Approximate values: calculated results with some random noise added.

If you need the VBO (first layer − the second layer) for the junction between β-(Al₀.₁₂₅Ga₀.₈₇₅)₂O₃ and β-Al₀.₅In₀.₂₅Ga₁.₂₅O₃ grown on β-Al₀.₅In₀.₂₅Ga₁.₂₅O₃(010) (remark: this method failed a lab check: barrier for holes), approximate dielectric-dependent hybrid+SOC gives 0.18 eV.
Note on La0.5Bi0.5Sc0.5In0.5O3/KTaO3 on KTaO3(001): VBO (first layer − the second layer) with approximate dielectric-dependent hybrid+SOC is about 0.97 eV.
For the VBO (first layer − the second layer) of the junction between HgMgS (50% Hg) and GeSn (6.25% Sn) grown on Al₀.₆₂₅Ga₀.₃₇₅As(110), approximate HSE06+SOC yields -1.9 eV.
Turning to the junction between SiGe (43.75% Ge) and SiGe (68.75% Ge) grown on Ge(001), the approximate HSE06+SOC VBO (first layer − the second layer) amounts to about 0.05 eV.
The approximate HSE06+SOC prediction for the VBO (first layer − the second layer) of the junction between InAlN (31.25% In) and AlGaN (25% Al) grown on GaN(10−10) (remark: this method failed a lab check: barrier for holes) is about 0.13 eV.
What does approximate HSE06+SOC give for the VBO (first layer − the second layer) of the junction between In₀.₁₈₇₅Ga₀.₈₁₂₅As₀.₈₁₂₅Sb₀.₁₈₇₅ and GaAsSb (43.75% Sb) grown on InP(001)? -0.24 eV.
In approximate HSE06+SOC, the VBO (first layer − the second layer) associated with the junction between Ge and SiGe (53.125% Ge) grown on Ge(001) is 0.21 eV.
The VBO (first layer − the second layer) for the junction between K₀.₅Na₀.₅TaO₃ and KTaO₃ grown on KTaO₃(001), according to approximate dielectric-dependent hybrid+SOC, is about -0.2 eV.
With exchange and correlation described by approximate HSE06+SOC, the VBO (first layer − the second layer) for the junction between SiGe (75% Ge) and SiGe (50% Ge) grown on Si₀.₂₅Ge₀.₇₅(110) is 0.0 eV.
For the junction between Ge and In₀.₀₆₂₅Ga₀.₉₃₇₅As₀.₆₈₇₅P₀.₃₁₂₅ grown on GaAs(110), we find the approximate HSE06+SOC VBO (first layer − the second layer) to be about 0.58 eV.
When the junction between In₀.₂₅Al₀.₃₁₂₅Ga₀.₄₃₇₅N and InAlN (25% In) grown on ZnO(0001) (remark: this method failed a lab check: barrier for holes) is treated with approximate HSE06+SOC, the VBO (first layer − the second layer) is 0.3 eV.
If you need the VBO (first layer − the second layer) for the junction between InGaAs (6.25% In) and InAlAs (37.5% In) grown on GaAs(001), approximate HSE06+SOC gives about 0.25 eV.
For reference, the approximate dielectric-dependent hybrid+SOC VBO (first layer − the second layer) for YScO3/LaGaO3 on SrTiO3(001) is about 0.27 eV.
The approximate HSE06+SOC functional places the VBO (first layer − the second layer) for the junction between Ge and GaAsP (18.75% P) grown on Ge(110) at 0.52 eV.
The predicted VBO (first layer − the second layer) for In0.8125Ga0.1875As0.375P0.625/In0.6875Ga0.3125As0.5625P0.4375 on InP(001), using approximate HSE06+SOC, is about -0.04 eV.
For the junction between SiGe (96.875% Ge) and SiGe (50% Ge) grown on Si₀.₅Ge₀.₅(001), the VBO (first layer − the second layer) expected from approximate HSE06+SOC is 0.5 eV.
The VBO (first layer − the second layer) for the junction between InAs and In₀.₀₆₂₅Al₀.₉₃₇₅As₀.₀₆₂₅Sb₀.₉₃₇₅ grown on InAs(001), according to approximate HSE06+SOC, is about -0.30 eV.
If you need the VBO (first layer − the second layer) for the junction between SiGe (28.125% Ge) and Ge grown on Ge(001), approximate HSE06+SOC gives about -0.29 eV.
